Source of all values: a machine-learned model estimating the named method's output, not calculations or measurements. Some random noise has been added.

For a system consisting of W(110) in contact with anti-rutile-type Ti2N(111) across an interface containing B at a coverage of 0.87 ML (remark: not checked against measurements), the ML-r2SCAN relaxed work of separation is about 3.4 J/m².
Checked the ML-r2SCAN film-substrate work of separation (including relaxation, with the impurity remaining on the surface where it is more stable) for Li2O(110) (antifluorite structure) coated with Au(001), with H at 7.9 atoms per nm² at the boundary (remark: not checked against measurements) and got about 0.9 J/m².
Based on ML-r2SCAN, the impurity-modified work of separation for the interface between Na(110) and TaN-ended ε-TaN-type TaN(0001) containing C at 0.38 monolayer coverage (remark: not checked against measurements) is estimated at about 1.53 J/m2.
With exchange and correlation described by ML-r2SCAN, the work of separation (relaxed separated slabs minus the joined interface, per unit area, with the impurity on its preferred side) for the Sr(001)/Zr-ended aluminium diboride-type ZrB2(0001) interface with 8.7 atoms/nm² of Cl (remark: not checked against measurements) is 0.6 J/m2.
The work of separation (relaxed, with the impurity staying on whichever surface gives the lower energy) for Cu(001) in contact with TaSi2(0001) (C40 structure) across an interface containing 8.5e14 H atoms per square centimetre (remark: not checked against measurements), according to ML-r2SCAN, is 2.1 J/m².
The work of separation for Be(0001) on NiSi2(110) (fluorite structure) with B at a coverage of 0.44 ML where the two meet (remark: this method has passed no lab check, and failed one on pairs that react), according to ML-r2SCAN+rVV10, is 2.3 J/m².
The entry for α-cristobalite-type SiO2(111) coated with Sn(100), with O impurities at 1.2e15 cm⁻² at the boundary (remark: not checked against measurements) records the ML-r2SCAN interfacial work of separation (both surfaces relaxed, impurity retained by the one that binds it more strongly) as 0.2 J/m2.
We consider the interface between Sb(0001) and ruthenium diboride-type RuB2(110) containing 1.12 ML of Cl (remark: this method has passed no lab check, and failed one on pairs that react), for which the ML-r2SCAN+rVV10 work of separation after relaxation is 0.5 J/m².
For Cr(110) on MnP-type NiGe(210) with an amount of H equivalent to 2/3 ML between them (remark: not checked against measurements), ML-r2SCAN gives the relaxed work of separation (impurity left on the energetically preferred surface) as 1.9 J/m².
Evaluating the relaxed separation work for Cu(111) on Y2O3(110) (bixbyite structure) with 3.8 atoms/nm² of C trapped beneath the film (remark: not checked against measurements) with ML-r2SCAN gives about 1.0 J/m2.
According to ML-r2SCAN, the impurity-modified work of separation for Si2N2O(110) (sinoite structure) covered first with 13.9 atoms of F per square nanometre and then with Sc(0001) (remark: not checked against measurements) equals about 1.37 J/m².
